The following values are all machine-learning estimates of the named functional's results, rather than calculations or measurements. Some random noise has been added.

For the relaxed separation work (lower of the values for leaving the impurity on the film or on the substrate) for Ag(111) on Hf-ended aluminium diboride-type HfB2(0001) with 10.1 atoms of S per square nanometre where the two meet (remark: this method has passed no lab check, and failed one on pairs that react), the surrogate r2SCAN+rVV10 value is 0.8 J/m2.
This section concerns the interface between Pt(001) and rutile-type IrO2(100) containing 1.1e15 N atoms per square centimetre (remark: not checked against measurements), whose work of separation in surrogate r2SCAN is 0.1 J/m².
When the Pt(111)-on-ReO3(110) (rhenium trioxide structure) interface carrying B at a dose of 1.3e15 cm^-2 (remark: this method has passed no lab check, and failed one on pairs that react) is treated with surrogate r2SCAN+rVV10, the relaxed work of separation (cost per unit area of detaching the film, with the impurity on the more favourable face) is 1.6 J/m2.
Here the work of separation for Fe(110) on Zr-ended ZrB2(0001) (aluminium diboride structure) with C impurities at 1.3e15 cm⁻² trapped beneath the film (remark: not checked against measurements) is given by surrogate r2SCAN as 5.3 J/m2.
For the relaxed separation work of the interface between Ru(0001) and Sr-ended SrSnO3(010) (orthorhombic perovskite structure) containing S impurities at 1.2e15 cm⁻² (remark: this method failed a lab check: a work of adhesion's change between two substrates), surrogate r2SCAN+rVV10 yields 0.91 J/m².
The relaxed interfacial work of separation that surrogate r2SCAN assigns to Nb(110) bonded to HfO2(101) (tetragonal zirconia structure) with 7.4 atoms/nm² of H in between (remark: not checked against measurements) is 0.88 J/m2.
The table lists the surrogate r2SCAN+rVV10 impurity-modified work of separation for Cu(111)/B-ended Mo2B(001) (CuAl2 structure) with S at a dose of 4.9e14 cm^-2 between film and substrate (remark: this method has passed no lab check, and failed one on pairs that react) as 1.4 J/m².
Note on a film of CuPd(110) on tugarinovite-type WO2(100) with P at an areal density of 13.5 nm^-2 at the interface (remark: this method has passed no lab check, and failed one on pairs that react): relaxed separation work with surrogate r2SCAN+rVV10 is 1.45 J/m².
